ML-r2SCAN gives Cu12Ga3Al9Ti2 [Pm-3m] a predicted VBM–CBM gap of 0.0 eV.
ML-HSE06 gives RuCrO3 [R-3] an electronic part of the relative permittivity (εel) of 8.
ML-r²SCAN with HSE06 band edges gives an In_Sn center in benitoite-type SnBaSi3O9 (in the growth that favours it most) (remark: further charges may be stable) a defect formation energy E^f for a mid-gap Fermi level of 0.2 eV.
ML-r²SCAN+rVV10 gives the (001) surface of Na4LiF5 [C2] a surface energy γ of 0.5 J m-2.
ML-r²SCAN+U predicts that TiMnCa2O6 [P2_1/c] has a predicted VBM–CBM gap of 2.1 eV.
ML-r2SCAN predicts that the interchange of one Ba atom and one Gd atom in Gd4BaO7 [P-1] (charge: 0) has a site-exchange energy for two neighboring atoms of 1.2 eV.
ML-r²SCAN+rVV10 with HSE06 band edges gives GaS(0001) with an Ag3PS4(010) overlayer a ΔEv (film relative to the substrate) of 0.1 eV.
ML-r2SCAN gives the interchange of one Si atom and one N atom in Si2B3O7N [R32] (charge: 0) a site-exchange energy for two neighboring atoms of 8.9 eV.
ML-DD-RSH-CAM gives Rb on Zn's site in Rb4ZnSb2 [R-3m] (remark: further charges may be stable) an ε(+/0) − Ev of 1.6 eV.
ML-r2SCAN gives a ScNi2/GaSb(001) Schottky junction a γ_int of 0.3 J m-2.
ML-r2SCAN gives NaBF4 [I4/m] a predicted VBM–CBM gap of 7.7 eV.
ML-RPBE predicts that the (0001) surface of Ti3Ta5C4 [R3m] has a RPBE ΔE_ads(*H) of -1.2 eV.
ML-r²SCAN and HSE06 gives ZnAg2BaF8 [P-1] an electronic part of the relative permittivity (εel) of 2.7.
ML-r2SCAN gives AgPt on amorphous ZrO2 (remark: a learned potential made the glass) an unrelaxed work of adhesion of 0.9 J m-2.
ML-r²SCAN with HSE06 band edges gives Ni on Si(111), with segregated In (remark: this method failed a lab check) an n-SBH of 0.6 eV.
ML-r2SCAN predicts that Na2Cd(SO4)2·2H2O [P21/c] has a bulk elastic modulus of 44 GPa.
ML-HSE06 gives C11H10Cl2O2 [P21] a predicted VBM–CBM gap of 4.4 eV.
ML-r²SCAN+rVV10 predicts that a-(SiO2)0.754(Al2O3)0.143(SrO)0.103 (remark: a learned potential made the glass) has a density of 2.6 g cm⁻³.
ML-r2SCAN predicts that a TiN/GaN(10-10) Schottky junction has a γ_int of 1.7 J m-2.
ML-r²SCAN+rVV10 gives a-La14Ge35Sb29Te22 (remark: a learned potential made the glass) a formation energy of -0.3 eV per atom.
ML-r²SCAN with HSE06 band edges predicts that a ScNiSi/diamond(110) Schottky junction (remark: this method failed a lab check) has an n-SBH of 4.3 eV.
ML-r²SCAN+rVV10 predicts that amorphous Si57Cu43 oxynitride with 55% N (remark: a learned potential made the glass) has a formation energy of -1.4 eV per atom.
ML-r2SCAN gives a CaSi/ZnO(0001) Schottky junction a γ_int of -3.5 J m-2.
ML-HSE06 gives GeSnO3(110) [P4mm] (from the bulk band edges) an ionization potential (IP) of 5.9 eV.